crystal & symmetry & theory & daylight through a 10 nm film [%] \\
\hline
Sn$_{2}$Bi$_{3}$PRh$_{6}$ & P4mm & ML-r2SCAN meta-GGA & 20.9 \\
CuTe & P6$_{3}$/mmc & ML-r2SCAN meta-GGA & 55.9 \\
Zr$_{2}$Ti$_{2}$InBN & Pm & ML-r2SCAN meta-GGA & 24.3 \\
AuIrC$_{4}$ & Cmmm & ML-r2SCAN meta-GGA & 48.3 \\